Machine-learning estimates, not calculations

Crystal	Case	Method	Migration barrier [eV]
monoclinic hafnium dioxide	migration of the ruthenium interstitial, 3+ charge state	ML-predicted r2SCAN	3.3